These calculated values have been blurred a little, so none is exact.

Within the approximate r2SCAN meta-GGA approximation, the unrelaxed work of separation for PtRu on amorphous Al2O3 (remark: a learned potential made the glass) takes the value 1.61 J m-2.
Next is Al on Zr's site next to a vacancy of O in HfZrO4 (Pc, an ordered alloy), where approximate HSE06 hybrid DFT puts the E_CBM - E(2+/1+) at 4.57 eV.
In the case of nitrogen at the oxygen position neighboring an oxygen vacancy defect in HfO2 (Pca2_1) (remark: a level of N_O–v_O may be missing), the E_CBM - E(0/1-) from approximate HSE06 hybrid DFT is 2.2 eV.
Next is aluminum at the zinc position neighboring sodium at the zinc position in zinc-blende ZnS (F-43m), where approximate HSE06 hybrid DFT puts the pair binding energy (neutral defects, positive = bound) at 3.34 eV.
Approximate r2SCAN+rVV10 ideal work of separation (W_sep) for Fm-3m LaSe(100) on P6222 NbGe2(0001): 1.83 J m-2.
